Values estimated by a neural network for possibly hypothetical materials (not first-principles results):

| compound | symmetry | system | method | remark | result |
|---|---|---|---|---|---|
| cubic Ba2GaNbO6 | Fm-3m, cubic | Nb-on-Ga antisite defect | ML-DFT-HSE06 | further charges may be stable | transition level above valence band (+1/0) 3.89 eV |
| trigonal HgIn4S5 | P-3m1, trigonal | - | ML-DFT-HSE06 | - | estimated band gap 1.37 eV |